Estimates from a network trained on simulations for real and hypothetical materials:

Task: estimate the ML-DFT-PBEsol result for Ti5CP4 (R-3m).
Answer: bulk resistivity at room temperature 30 μΩ cm

Q: What does ML-DFT-r2SCAN give for Ti4BiN (Cmcm)?
A: The predicted bandgap is 0.0 eV.